Surrogate-model predictions

Hf migration by the interstitial mechanism in SiC (space group F-43m) (3C, charge 0) was studied in ML-r2SCAN meta-GGA, where its migration barrier equals 1.76 eV.

Within estimated HSE06 hybrid DFT, C on Ga's site next to P on Ga's site in wurtzite GaN (space group P63mc) is found to have a complex binding energy ((C_{Ga}-P_{Ga})[+3] formed from C_{Ga}[+1] + P_{Ga}[+2], energy released on pairing) of 0.07 eV.

Within ML-estimated HSE06 hybrid DFT, a Sc–Fe defect pair (Sc_{Zr}–Fe_{i}) in monoclinic zirconium(IV) oxide (space group #14) is found to have a complex binding energy ((Sc_{Zr}-Fe_{i})[0] formed from Sc_{Zr}[−1] + Fe_{i}[+1], energy released on pairing) of 0.44 eV.

Within ML-predicted HSE06 hybrid DFT, a Sb–F defect pair (Sb_{Zr}–F_{i}) in hafnium zirconate (space group #7) (ordered arrangement of the alloy atoms) (remark: shallow levels aren't counted) is found to have an E(−2/0) - E_VBM of 3.94 eV.

Within ML-predicted HSE06 hybrid DFT, a Cu–K defect pair (Cu_{i}–K_{i}) in baddeleyite-type hafnium(IV) oxide is found to have a complex binding energy ((Cu_{i}-K_{i})[0] formed from Cu_{i}[−1] + K_{i}[+1], energy released on pairing) of 0.62 eV.

Within surrogate HSE06 hybrid DFT, a defect pair of Na at an interstitial site and vanadium at an interstitial site in α-aluminum(III) oxide (space group #167) is found to have a complex binding energy ((Na_{i}-vanadium_{i})[+3] formed from Na_{i}[+1] + vanadium_{i}[+2], energy released on pairing) of -0.59 eV.